According to ML-DFT (r2SCAN), NbAl2Zn intermetallic (space group No. 139) has a G of 93 GPa. According to ML-hybrid DFT (HSE06), Ba3P2O2S6 (space group No. 164) has an estimated E_g of 2.95 eV. At the ML-r2SCAN+rVV10 level, glassy Si31.7Ga3.5O57N7.8 (remark: a learned potential made the glass) shows a Young's modulus of elasticity of 83 GPa. At the ML-DFT (r2SCAN) level, Ac4AsS3 (space group No. 166) shows a bulk modulus of 73 GPa. According to ML-HSE06 + spin-orbit coupling, the In0.4375Al0.5625As/In0.875Al0.125As0.3125P0.6875 heterojunction on InP(110) (remark: this method failed a lab check) has a valence band step from In0.875Al0.125As0.3125P0.6875 to In0.4375Al0.5625As of 0.05 eV. According to ML-r2SCAN and HSE06, KCaSiO4H (space group No. 4) has a high-frequency relative permittivity of 2.57. At the ML-hybrid DFT (HSE06) level, ordered Cu2Sn0.25Si0.75S3 (space group No. 1) shows an estimated E_g of 1.70 eV. According to ML-DFT (r2SCAN), Pu2MnPN5 (space group No. 140) has an estimated E_g of 0.00 eV. At the ML-r2SCAN+rVV10 level, glassy beryllium-antimony-selenium (34 at.% Be, 38 at.% Sb and 28 at.% Se) (remark: a learned potential made the glass) shows a formation energy per atom of -0.35 eV/atom. According to ML-DFT (r2SCAN), TaVCo2Sn2 intermetallic (space group No. 6) (evaluated at temperature T = 300 K) has a lattice thermal conductivity κ_l in the absence of isotopic disorder of 14.2 W/(m K). At the ML-r2SCAN+rVV10 level, two-layer MnTe (remark: this method failed a lab check) shows a separation energy per unit area of 0.318 J m⁻². At the ML-r2SCAN+rVV10 with HSE06 band edges level, 1L PbI2 in contact with Sb(0001) (remark: this method failed a lab check) shows a Schottky barrier height for electrons of 0.06 eV. At the ML-r2SCAN+rVV10 with HSE06 band edges level, C(0001) [P6_3/mmc]/BaCu4S3(021) [Cmcm] (remark: this method failed a lab check) shows a Schottky barrier height for electrons of 0.32 eV. According to ML-DFT (r2SCAN), rubidium manganese germanide (RbMn6Ge2) (space group No. 123) has a ΔE_f of -0.09 eV/atom. According to ML-r2SCAN with HSE06 band edges, Br_O in Li4SiO4 (space group No. 63) (remark: further charges may be stable) has a donor level (+/0) above E_v of 5.61 eV. At the ML-r2SCAN with HSE06 band edges level, B_i in ScBO2 (space group No. 122) (remark: further charges may be stable) shows an acceptor level (0/-) above E_v of 1.25 eV.